ML-r²SCAN gives Tm5Mg2S8 (space group Immm) (remark: 4f levels left out) a predicted bandgap energy of 0.00 eV.

ML-r²SCAN predicts that crystalline AgTi on amorphous HfO2 (remark: a learned potential made the glass; this method failed a lab check) has an EWF of 3.68 eV.

ML-HSE06+SOC predicts that the In0.1875Ga0.8125As0.25Sb0.75/Zn0.25Cd0.5Mg0.25Se interface (substrate: InP(001)) (remark: this method failed a lab check) has a valence band offset of the first layer with respect to the second layer of 1.75 eV.

ML-r2SCAN on a learned potential's paths predicts that Si vacancy migration in Si2OSeS2 (space group P-4n2, tetragonal) (ion charge: 2, path: the easiest) has a migration energy ΔEm of 1.43 eV.